Estimated by a model fitted to DFT

Within ML-r²SCAN+rVV10, a Mo₃Si(110)/Nb₃B₄(001) stack is found to have a work of separation of 4.61 J/m².

a cubic ZrO₂(111)/AlF₃(0001) stack was studied in ML-r²SCAN+rVV10, where its work of separation equals 1.14 J/m².

P4mm BaTiO3(100) on F-43m InSb(100) was studied in ML-r²SCAN+rVV10, where its work of separation equals 0.74 J/m².

a DyH₂(110)/monoclinic ZrO₂(111) stack was studied in ML-r²SCAN+rVV10 (remark: this method failed a lab check: work of separation), where its work of separation equals 1.35 J/m².

Within ML-r²SCAN+rVV10, a TiRe(100)/CaAgAs(101̄0) stack (remark: this method failed a lab check: work of separation) is found to have a work of separation of 3 J/m².

Fd-3m LiZn(111) on Fm-3m Na2O(111) was studied in ML-r²SCAN+rVV10 (remark: this method failed a lab check: work of separation), where its work of separation equals 0.91 J/m².

a TbZn(110)/hexagonal CdS(112̄0) stack was studied in ML-r²SCAN+rVV10 (remark: this method failed a lab check: work of separation), where its work of separation equals 1.7 J/m².

Within ML-r²SCAN+rVV10, a SiC₂N₄(100)/MgTa₂O₆(100) stack is found to have a work of separation of 2.12 J/m².

R32 Ni3S2(01-12) on Pnma LaFeO3(100) was studied in ML-r²SCAN+rVV10 (remark: this method failed a lab check: work of separation), where its work of separation equals 1.78 J/m².

Within ML-r²SCAN+rVV10, P4/mmm MnGa(001) on I41/amd ThCl4(001) (remark: this method failed a lab check: work of separation) is found to have a work of separation of 0.75 J/m².

a Nb(110)/Ag(110) stack was studied in ML-r²SCAN+rVV10, where its work of separation equals 2.86 J/m².

Pt(111) on V2O5(001) (shcherbinaite structure) was studied in ML-r²SCAN+rVV10 (remark: this method failed a lab check: a work of adhesion's change between two substrates), where its work of separation equals 0.7 J/m².

Within ML-r²SCAN+rVV10, a FeCo(110)/LaCuOSe(100) stack (remark: this method failed a lab check: work of separation) is found to have a work of separation of 1.84 J/m².

a PdHg(101)/RuO₂(110) stack was studied in ML-r²SCAN+rVV10, where its work of separation equals 1.24 J/m².

a TiSi(210)/AgBr(111) stack was studied in ML-r²SCAN+rVV10 (remark: this method failed a lab check: work of separation), where its work of separation equals 1 J/m².

Within ML-r²SCAN+rVV10, I4/mmm NbGa3(101) on I4/mcm Mo5Si3(100) is found to have a work of separation of 3.95 J/m².

a PdCu₃(110)/Li₃N(101̄0) stack was studied in ML-r²SCAN+rVV10 (remark: this method failed a lab check: work of separation), where its work of separation equals 1.91 J/m².

Within ML-r²SCAN+rVV10, P63/mmc Ti2GaN(0001) on R-3m KLaO2(10-14) (remark: this method failed a lab check: work of separation) is found to have a work of separation of 0.93 J/m².

the CaF₂(111)–Sc(0001) interface was studied in ML-r²SCAN+rVV10 (remark: this method failed a lab check: a work of adhesion's change between two substrates), where its work of separation equals 0.75 J/m².

a MoGe₂(101)/Pd₇Se₄(100) stack was studied in ML-r²SCAN+rVV10, where its work of separation equals 2.65 J/m².

Within ML-r²SCAN+rVV10, a TiGa₃(101)/SnO₂(101) stack (remark: this method failed a lab check: work of separation) is found to have a work of separation of 2.56 J/m².

Within ML-r²SCAN+rVV10, a Ru(0001)/ZrRu(100) stack is found to have a work of separation of 4.69 J/m².

Cu3Au(111) on SiC(10−10) (4H structure) was studied in ML-r²SCAN+rVV10 (remark: this method failed its lab check), where its work of separation equals 2.63 J/m².

a SrTiO₃(100)/Xe(100) stack was studied in ML-r²SCAN+rVV10, where its work of separation equals 0.24 J/m².